{"formula": "KMo(SO4)2", "sg": "No. 147", "case": "T/K = 300", "xc": "ML-r2SCAN+U", "isotopically pure lattice thermal conductivity [W/(m·K)]": 1.31}
{"formula": "calcium hafnium zirconium nitride Ca3HfZr2N6", "sg": "No. 12", "case": "T/K = 300", "xc": "ML-r2SCAN", "isotopically pure lattice thermal conductivity [W/(m·K)]": 9.3}